These calculated values have been blurred a little, so none is exact

monoclinic hafnium dioxide, complex formed by La on the Hf site and Nb on the Hf site | approximate HSE | (1+/0) defect level above the top of the valence band 0.31 eV